Values estimated by a neural network for materials that may not exist:

- NbTi₃Si₄ [Pmmm]: ML-DFT (r2SCAN) maximum plasma frequency 4.16 eV
- Zn₆MgAu₅ [Cmmm]: ML-DFT (r2SCAN) maximum plasma frequency 8.25 eV
- Al₈Cr₄Th [I4/mmm]: ML-DFT (r2SCAN) maximum plasma frequency 2.28 eV
- Tm2C2Se [C2/c]: ML-DFT (r2SCAN) maximum plasma frequency 3.28 eV
- Mn₆Cr₃NiTe₁₈Rh₂ [R-3]: ML-DFT (r2SCAN) maximum plasma frequency 2.00 eV
- Cu₃AlMn₃Sc₄ [P4/mmm]: ML-DFT (r2SCAN) maximum plasma frequency 3.71 eV
- MoSn₇In₆Y₈ [Cmcm]: ML-DFT (r2SCAN) maximum plasma frequency 3.10 eV
- Mg2Zn3Ga3 [Pmmm]: ML-DFT (r2SCAN) maximum plasma frequency 9.62 eV